Estimated by a model fitted to DFT

Task: estimate the ML-estimated HSE06 result for a complex of substitutional nitrogen on the oxygen site and substitutional selenium on the oxygen site in InGaZnO$_{4}$ in P2/m (an ordered alloy) (remark: shallow levels aren't counted).
Answer: (5+/4+) defect level above the top of the valence band 0.48 eV

Task: estimate the surrogate HSE06 result for a complex of substitutional titanium on the hafnium site and substitutional tungsten on the hafnium site in polar orthorhombic HfO$_{2}$ in Pca2$_{1}$ (remark: shallow levels aren't counted).
Answer: (0/−) defect level above the top of the valence band 3.77 eV

Q: What does ML-estimated HSE06 give for a complex of substitutional arsenic on the molybdenum site and substitutional hafnium on the molybdenum site in 2H-MoS$_{2}$ (remark: shallow levels aren't counted)?
A: The (2−/3−) defect level above the top of the valence band is 1.23 eV.

Task: estimate the estimated HSE06 result for a complex of substitutional fluorine on the oxygen site and substitutional gallium on the oxygen site in C-type Y$_{2}$O$_{3}$ (remark: shallow levels aren't counted).
Answer: (0/2−) defect level above the top of the valence band 5.12 eV

Task: estimate the ML-estimated HSE06 result for a complex of substitutional sulfur on the arsenic site and substitutional titanium on the gallium site in GaAs (remark: shallow levels aren't counted).
Answer: (2+/+) defect level above the top of the valence band 0.12 eV

Task: estimate the ML-predicted HSE06 result for a complex of a substitutional selenium atom and a copper interstitial defect in Si (remark: shallow levels aren't counted).
Answer: (+/0) defect level above the top of the valence band 0.89 eV

Task: estimate the ML-HSE06 result for Sc on C's site next to interstitial O in C in Fd-3m (remark: shallow levels aren't counted).
Answer: (+/0) defect level above the top of the valence band 1.51 eV

Task: estimate the ML-estimated HSE06 result for a complex of substitutional iron on the aluminum site and a hydrogen interstitial defect in AlN (remark: shallow levels aren't counted).
Answer: (−/2−) defect level above the top of the valence band 4.19 eV

Q: What does ML-HSE06 give for a complex of substitutional boron on the silicon site and a chromium interstitial defect in alpha-quartz SiO$_{2}$ in P3$_{2}$21 (remark: shallow levels aren't counted)?
A: The (0/−) defect level above the top of the valence band is 6.2 eV.

Q: What does estimated HSE06 give for a complex of substitutional oxygen on the arsenic site and a fluorine interstitial defect in zinc-blende BAs (remark: shallow levels aren't counted)?
A: The (0/−) defect level above the top of the valence band is 1.65 eV.

Task: estimate the ML-estimated HSE06 result for a complex of substitutional bismuth on the carbon site and substitutional cobalt on the silicon site in 4H-SiC (remark: shallow levels aren't counted).
Answer: (0/−) defect level above the top of the valence band 1.85 eV

Q: What does surrogate HSE06 give for Li on Ga's site next to interstitial O in wurtzite GaN in P63mc (remark: shallow levels aren't counted)?
A: The (2+/+) defect level above the top of the valence band is 0.02 eV.

Task: estimate the ML-estimated HSE06 result for a complex of substitutional silicon on the aluminum site and a copper interstitial defect in alpha-Al$_{2}$O$_{3}$ in R$\bar{3}$c (remark: shallow levels aren't counted).
Answer: (3+/2+) defect level above the top of the valence band 2.28 eV

Q: What does surrogate HSE06 give for Ti on Ga's site next to interstitial Na in β-Ga2O3 in C2/m (remark: shallow levels aren't counted)?
A: The (2+/+) defect level above the top of the valence band is 3.13 eV.

Task: estimate the estimated HSE06 result for Be on Hf's site next to Ga on Hf's site in HfZrO4 in Pc (an ordered alloy) (remark: shallow levels aren't counted).
Answer: (+/0) defect level above the top of the valence band 0.89 eV

Q: What does ML-estimated HSE06 give for a complex of substitutional cadmium on the aluminum site and substitutional chlorine on the arsenic site in AlAs (remark: shallow levels aren't counted)?
A: The (+/0) defect level above the top of the valence band is 1.73 eV.

Q: What does estimated HSE06 give for Nb on Si's site next to Zn on Si's site in β-Si3N4 in P63/m (remark: shallow levels aren't counted)?
A: The (+/0) defect level above the top of the valence band is 0.23 eV.

Task: estimate the ML-predicted HSE06 result for a complex of substitutional sodium on the zirconium site and substitutional niobium on the zirconium site in m-ZrO$_{2}$ (remark: shallow levels aren't counted).
Answer: (0/2−) defect level above the top of the valence band 1.42 eV

Q: What does estimated HSE06 give for a complex of substitutional hafnium on the lanthanum site and substitutional lutetium on the lanthanum site in hexagonal La$_{2}$O$_{3}$ in P$\bar{3}$m1 (remark: shallow levels aren't counted)?
A: The (+/−) defect level above the top of the valence band is 4.89 eV.

Q: What does surrogate HSE06 give for a complex of substitutional boron on the tungsten site and an oxygen interstitial defect in 2H-WS$_{2}$ (remark: shallow levels aren't counted)?
A: The (2−/3−) defect level above the top of the valence band is 1.31 eV.

Q: What does estimated HSE06 give for a complex of substitutional aluminum on the boron site and substitutional oxygen on the nitrogen site in h-BN in P6$_{3}$/mmc (remark: shallow levels aren't counted)?
A: The (+/0) defect level above the top of the valence band is 3.58 eV.

Task: estimate the surrogate HSE06 result for a complex of substitutional carbon on the zinc site and a lithium interstitial defect in ZnTe (remark: shallow levels aren't counted).
Answer: (+/−) defect level above the top of the valence band 1.44 eV

Task: estimate the surrogate HSE06 result for a complex of substitutional carbon on the oxygen site and substitutional sodium on the beryllium site in wurtzite BeO (remark: shallow levels aren't counted).
Answer: (3+/2+) defect level above the top of the valence band 1.77 eV

Task: estimate the ML-estimated HSE06 result for Sr on W's site next to interstitial Na in 2H-WSe2 in P63/mmc (remark: shallow levels aren't counted).
Answer: (0/−) defect level above the top of the valence band 0.4 eV

Task: estimate the surrogate HSE06 result for a complex of substitutional nitrogen on the oxygen site and a beryllium interstitial defect in MgO (remark: shallow levels aren't counted).
Answer: (+/−) defect level above the top of the valence band 6.28 eV

Q: What does surrogate HSE06 give for a complex of substitutional silver on the hafnium site and substitutional antimony on the silicon site in hafnon (HfSiO$_{4}$) (remark: shallow levels aren't counted)?
A: The (+/0) defect level above the top of the valence band is 0.38 eV.

Task: estimate the estimated HSE06 result for a complex of a substitutional chlorine atom and a carbon interstitial defect in Ge (remark: shallow levels aren't counted).
Answer: (0/−) defect level above the top of the valence band 0.64 eV

Task: estimate the surrogate HSE06 result for a vacancy of In next to interstitial O in zinc-blende InP in F-43m (remark: shallow levels aren't counted).
Answer: (+/0) defect level above the top of the valence band 0.41 eV

Task: estimate the estimated HSE06 result for a complex of substitutional tin on the titanium site and substitutional tungsten on the titanium site in rutile TiO$_{2}$ in P4$_{2}$/mnm (remark: shallow levels aren't counted).
Answer: (2+/+) defect level above the top of the valence band 2.68 eV

Q: What does estimated HSE06 give for a complex of substitutional tin on the cadmium site and substitutional tin on the cadmium site in CdTe (remark: shallow levels aren't counted)?
A: The (2+/0) defect level above the top of the valence band is 0.93 eV.

Q: What does estimated HSE06 give for a complex of substitutional arsenic on the zinc site and substitutional lanthanum on the zinc site in ZnSe (remark: shallow levels aren't counted)?
A: The (+/0) defect level above the top of the valence band is 1.33 eV.

Q: What does surrogate HSE06 give for F on S's site next to Hf on Zn's site in zinc-blende ZnS in F-43m (remark: shallow levels aren't counted)?
A: The (+/0) defect level above the top of the valence band is 2.78 eV.